Output of a DFT surrogate

Pt6Cr3Al6Ca [P4/mmm]; ML-r²SCAN; modulus of rigidity (G) 61 GPa
ordered MgTe0.75Se0.25 [I-42m]; ML-r2SCAN+rVV10; modulus of rigidity (G) 13.9 GPa
NbMgC2 [P63/mmc]; ML-r²SCAN; modulus of rigidity (G) 104 GPa
Pd4GaSr [F-43m]; ML-r²SCAN; modulus of rigidity (G) 29.4 GPa
BiBa4Te2 [I41/amd]; ML-r2SCAN+rVV10; modulus of rigidity (G) 11.5 GPa
Y3SmSe4F4 [Pm]; ML-r²SCAN; modulus of rigidity (G) 41.4 GPa
PbGe2Te4 [R-3m]; ML-r²SCAN; modulus of rigidity (G) 9.6 GPa
GaSi3C3N [Pc]; ML-r²SCAN; modulus of rigidity (G) 180 GPa